Estimates, from a fitted model

Columns: ML-estimated bulk modulus [GPa]; ML-estimated heat of formation [eV per atom]; ML-estimated Debye temperature [K]; ML-estimated thermal conductivity [W m⁻¹ K⁻¹]; ML-estimated rigidity modulus [gigapascals]
PtI = 34.9, -0.12, 130, 16, 13.1
Bi<sub>12</sub>GaSe<sub>10</sub> = 46.5, -0.30, 160, 0.57, 18.8
Ta<sub>22</sub>Ge (Fd-3m, #227) = 213, -0.07, 270, 16, 77
Gd0.58Sn0.42 = 57, -0.8, 220, 1.6, 33.8
TiGeSe3 = 35.3, -0.8, 220, 1.5, 19.8
HoN<sub>6</sub> = 47.3, -0.02, 320, 3.8, 22.3
Ni0.1Pd0.9Te2 = 63, -0.30, 210, 19, 25.8
F<sub>0.8</sub>W<sub>0.2</sub> = 33.6, -2.4, 250, 3.8, 23.2
AlAs<sub>3</sub>O<sub>9</sub> (P6<sub>3</sub>, #173) = 50.1, -1.8, 420, 5.1, 35.5
Ca<sub>0.98</sub>Fe<sub>0.02</sub>CO<sub>3</sub> = 76, -2.5, 500, 2.7, 35.3
Mo<sub>2</sub>SnC = 191, -0.08, 340, 25, 77
Tm<sub>0.912</sub>Sm<sub>0.048</sub>Te = 62, -1.6, 180, 9, 25.6
Bi<sub>4</sub>Cl<sub>2</sub>O<sub>5</sub> = 44.3, -1.3, 190, 1.1, 22.9
GaH<sub>6</sub>BrO<sub>4</sub> = 24.3, -1.2, 310, 1.7, 12.7
Immm Ni2C2 = 219, 0.17, 550, 33, 93
FeHCl<sub>2</sub> = 21.0, -0.9, 230, 1.9, 10.7
MnFeH2SO7 = 66, -1.6, 440, 2.9, 33.4
F = 4.01, -0.22, 160, 2.3, 3.52
K2YV8O21 = 55, -2.6, 380, 2.1, 26.4
Sr3Pt2O7 = 131, -2.0, 350, 3.0, 54
TiZrTaHf (Im-3m, #229) = 101, -0.05, 180, 17, 31.7
AlF<sub>2</sub> = 33.3, -3.2, 360, 4.7, 21.0
Ga<sub>6</sub>Ca<sub>4</sub>S<sub>13</sub> = 46.7, -1.5, 310, 2.1, 24.4
NiF (P6<sub>3</sub>mc, #186) = 100, -1.4, 370, 31, 35.8
Cu0.95Ni0.05 = 144, 0.00, 350, 240, 51
Cs<sub>3</sub>N<sub>5</sub>O<sub>14</sub> = 15.5, -0.80, 180, 1.1, 5.9
BaNiAsF = 64, -2.0, 260, 3.5, 29.7
TaLuB<sub>4</sub> = 248, -0.9, 670, 58, 221
Fe<sub>5</sub>Bi<sub>3</sub>O<sub>12</sub> = 87, -1.5, 360, 3.5, 43.2
CsSmW<sub>2</sub>O<sub>8</sub> = 100, -2.7, 290, 2.2, 38.9
V<sub>0.97</sub>Sb<sub>1.6</sub>Se<sub>0.4</sub> = 82, -0.33, 260, 2.0, 45.3
CsAlGeO4 = 46.1, -2.6, 330, 2.5, 26.9